{"formula": "Cs2As3Te6", "sg": "C2/m", "xc": "ML-r2SCAN+rVV10", "enthalpy of formation [eV atom⁻¹]": -0.36}
{"formula": "δ-AsNaSe2", "case": "Se_As", "xc": "ML-HSE06", "remark": "further charges may be stable", "(+/0) defect level above the top of the valence band [eV]": 0.58}
{"formula": "P7Pt7Au7SO14", "sg": "Pc", "xc": "ML-HSE06", "estimated energy band gap [eV]": 0.33}
{"formula": "BaF2(111) (Fm-3m) on top of Li2Te(111) (Fm-3m)", "xc": "ML-r2SCAN+rVV10", "remark": "this method failed a lab check", "W_sep [J m⁻²]": 0.55}
{"formula": "MgNi2Sc3", "sg": "P4/mmm, no. 123", "xc": "ML-r2SCAN", "plasma frequency [eV]": 4.67}
{"formula": "MgAl2Ag2GeS6", "sg": "P212121", "xc": "ML-r2SCAN+D4", "κ_L (avg., isotopically pure, 300 K, r2SCAN-BTE) [W m⁻¹ K⁻¹]": 0.83}
{"formula": "junction between In0.8125Ga0.1875As0.375P0.625 and In0.0625Al0.5Ga0.4375As, coherently strained to (001)-oriented GaAs", "xc": "ML-HSE06+SOC", "remark": "this method failed a lab check", "ΔE_v (In0.8125Ga0.1875As0.375P0.625 relative to In0.0625Al0.5Ga0.4375As) [eV]": 0.16}
{"formula": "O7Si2ZnZr", "sg": "C2, no. 5", "xc": "ML-r2SCAN", "remark": "without LO-TO splitting", "top zone-centre optical mode [cm-1]": 1060}
{"formula": "MnMo5V6", "sg": "Immm, no. 71", "case": "(010) surface plane", "xc": "ML-r2SCAN", "workfunction [eV]": 4.62}
{"formula": "Fe5Sb6", "sg": "C2/m, no. 12", "xc": "ML-r2SCAN", "remark": "without LO-TO splitting", "top zone-centre optical mode [cm-1]": 249}
{"formula": "In0.9375Ga0.0625As/InAs0.5P0.5 on InP(001)", "xc": "ML-HSE06+SOC", "remark": "this method failed a lab check", "ΔE_c (InAs0.5P0.5 relative to In0.9375Ga0.0625As) [eV]": 0.24}
{"formula": "amorphous W0.75Nb0.25O2.88", "xc": "ML-r2SCAN with HSE06's shift", "remark": "a learned potential made the glass; this method failed a lab check", "estimated Tauc band gap [eV]": 3.95}